Read every value below as a machine-learned estimate of what the stated method would give, not as a calculation or measurement. Some random noise has been added.

Applied to one Ge atom in place of a host Si atom located at the Si(111)/Sn boundary (remark: an idealized interface), surrogate r2SCAN gives the interface segregation energy (referenced to the dopant inside the semiconductor, negative if the best interface site attracts it) as -0.36 eV.
If surrogate r2SCAN is used for an interstitial H atom at the Ti2AlN/Si(110) interface (remark: an idealized interface), the resulting dopant segregation energy is -2.0 eV.
Modelling an extra Co atom between lattice sites at an interface site in the OsO2/SiGe(001) stack (remark: an idealized interface) with surrogate r2SCAN, one finds that the segregation energy (final minus initial energy as the dopant leaves the semiconductor interior for the best interface site) is about -1.1 eV.
Method: surrogate r2SCAN; property: segregation energy per dopant atom; structure: Al on the Si sublattice placed at the ZrAg-on-Si(001) interface (remark: an idealized interface); value: about -1.9 eV.
The entry for the Ta_i defect where Hf3Ge2 meets Si(001) (remark: an idealized interface) records the surrogate r2SCAN interface segregation energy (lowest-energy interface site minus semiconductor bulk site) as -2.6 eV.
Surrogate r2SCAN predicts the interfacial dopant segregation energy for substitutional Te at the plane of contact between VGe2 and Si(110) (remark: an idealized interface) to be -2.5 eV.
